Surrogate-model predictions for materials that may not exist.

Within ML-r²SCAN+rVV10, non-crystalline TiZrNbOx (Ti:Zr:Nb = 57:31:12) (remark: a learned potential made the glass) is found to have a dens. of 4.57 g/cc.
Within ML-r²SCAN+rVV10, non-crystalline GeInSnOx (Ge:In:Sn = 48:26:26) (remark: a learned potential made the glass) is found to have a dens. of 5.59 g/cc.
Within ML-r²SCAN+rVV10, non-crystalline Ge–Si–Se (10 at.% Ge, 9 at.% Si and 81 at.% Se) (remark: a learned potential made the glass) is found to have a dens. of 3.94 g/cc.
Within ML-r²SCAN+rVV10, non-crystalline In–Si–As (37 at.% In, 41 at.% Si and 22 at.% As) (remark: a learned potential made the glass) is found to have a dens. of 5.27 g/cc.
Within ML-r²SCAN+rVV10, amorphous Fe59Al41 oxynitride with 8% N (remark: a learned potential made the glass) is found to have a dens. of 4.32 g/cc.
Within ML-r²SCAN, a-Co–Sc–B (71 at.% Co, 5 at.% Sc and 24 at.% B) (remark: a learned potential made the glass) is found to have a dens. of 7.77 g/cc.
Within ML-r²SCAN+rVV10, non-crystalline Sn–Se–S (7 at.% Sn, 73 at.% Se and 20 at.% S) (remark: a learned potential made the glass) is found to have a dens. of 3.92 g/cc.
Within ML-r²SCAN, a-Ni–Hf–P (78 at.% Ni, 6 at.% Hf and 16 at.% P) (remark: a learned potential made the glass) is found to have a dens. of 9.09 g/cc.
Within ML-r²SCAN, a-Co–Nb–B (83 at.% Co, 9 at.% Nb and 8 at.% B) (remark: a learned potential made the glass) is found to have a dens. of 8.71 g/cc.
non-crystalline SiNaZrOx (Si:Na:Zr = 49:36:15) was studied in ML-r²SCAN+rVV10 (remark: a learned potential made the glass), where its dens. equals 2.84 g/cc.
non-crystalline Ge–Te–Se (23 at.% Ge, 46 at.% Te and 31 at.% Se) was studied in ML-r²SCAN+rVV10 (remark: a learned potential made the glass), where its dens. equals 4.95 g/cc.
non-crystalline Hf-Al-O-N (cation ratio Hf:Al = 68:32, N/(N+O) = 0.4) was studied in ML-r²SCAN+rVV10 (remark: a learned potential made the glass), where its dens. equals 8.25 g/cc.
Within ML-r²SCAN+rVV10, non-crystalline Sn–Ge–Te–Se (14 at.% Sn, 40 at.% Ge, 27 at.% Te and 19 at.% Se) (remark: a learned potential made the glass) is found to have a dens. of 5.47 g/cc.
non-crystalline GeMgLaOx (Ge:Mg:La = 61:20:19) was studied in ML-r²SCAN+rVV10 (remark: a learned potential made the glass), where its dens. equals 4.69 g/cc.
non-crystalline HfZnOx (Hf:Zn = 52:48) was studied in ML-r²SCAN+rVV10 (remark: a learned potential made the glass), where its dens. equals 8.02 g/cc.
amorphous Ge44B19As8S29 was studied in ML-r²SCAN+rVV10 (remark: a learned potential made the glass), where its dens. equals 3.92 g/cc.